Surrogate-model predictions

Calculations on P-31m CdAs2O6(10-11) with an Immm LiC(101) overlayer with ML-predicted r²SCAN+rVV10 yield a work of separation of 0.72 J/m².
Calculations on P6_3mc ZnO(10-10) with a Pnma HfSi(210) overlayer with ML-predicted r²SCAN+rVV10 (remark: this method failed a lab check: work of separation) yield a work of separation of 1.94 J/m².
Calculations on Fm-3m Mg2Si(111) with an I4/m Zr5Te4(100) overlayer with ML-predicted r²SCAN+rVV10 (remark: this method failed a lab check: work of separation) yield a work of separation of 0.39 J/m².
Calculations on P-3m1 SrZn2P2(10-11) with a P6_3/mmc PtSn(10-11) overlayer with ML-predicted r²SCAN+rVV10 (remark: this method failed a lab check: work of separation) yield a work of separation of 1.55 J/m².
With ML-predicted r²SCAN+rVV10, we obtain for Fm-3m TiC(100) with a P-6m2 NbN(10-11) overlayer a work of separation of 3.21 J/m².
With ML-predicted r²SCAN+rVV10, we obtain for I4/mcm RbN3(101) with a P4/mbm Mo3B2(100) overlayer (remark: this method failed a lab check: work of separation) a work of separation of 0.95 J/m².
With ML-predicted r²SCAN+rVV10, we obtain for R-3m CuGaO2(11-20) with a Fm-3m MgO(100) overlayer a work of separation of 0.86 J/m².
With ML-predicted r²SCAN+rVV10, we obtain for P4/nmm LaOF(100) with a Pnma SrY2O4(001) overlayer a work of separation of 0.99 J/m².